# Estimates from a network trained on simulations for possibly hypothetical materials (not first-principles results)

Ba$_2$RuRhGe$_2$ (P$\bar{4}$m2), (114) facet / ML-DFT (r2SCAN) / surface energy: 0.65 J/m²
ZnCaSi$_2$N$_4$ (Pc), neutral N vacancy defect, in the nitrogen-rich limit / ML-DFT (r2SCAN) / formation energy: 4.72 eV
Ca$_3$ScBi$_3$ (P2$_1$/c), (001) facet, from the bulk band edges / ML-r²SCAN+rVV10 / ionization potential: 3.70 eV
CaLaNi2Fe4 (Amm2) / ML-DFT (r2SCAN) / shear modulus: 36.1 GPa
Mg$_8$Cd$_{10}$Te$_3$Se$_{15}$ (P2$_1$), substitutional Y on the Cd site, under the most favorable growth conditions for the defect / ML-r²SCAN+rVV10 with HSE06 band edges (remark: further charges may be stable) / formation energy with Fermi level in mid gap: 0.63 eV
Zn$_2$SI$_2$ (P$\bar{3}$m1) / ML-r²SCAN+D4 / formation energy: -0.64 eV per atom
Ca3BeON2 (P4/mmm) / ML-DFT (r2SCAN) / mean electron effective mass: 0.50 electron masses
Ca4ZnCu3 (Pmm2) / ML-DFT (r2SCAN) / bulk modulus: 37.2 GPa
hexagonal Zn (0001)/cubic MgO (100) interface, fit 2 / ML-r²SCAN+rVV10 with HSE06 band edges (remark: this method failed a lab check) / electron barrier: 3.53 eV
La$_3$Sc$_3$N (Fd$\bar{3}$m), (110) facet / ML-DFT (r2SCAN) / surface energy: 0.93 J/m²
AlP–Al$_{0.5}$Ga$_{0.5}$As$_{0.625}$Sb$_{0.375}$ heterointerface (substrate: In$_{0.6875}$Al$_{0.3125}$As(001)) / ML-HSE06+SOC (remark: this method failed a lab check) / electron barrier from the first layer into the second: 0.62 eV
Hf$_2$GeO$_6$ (I4$_1$/amd) / ML-G0W0 with spin-orbit coupling / predicted band gap: 6.79 eV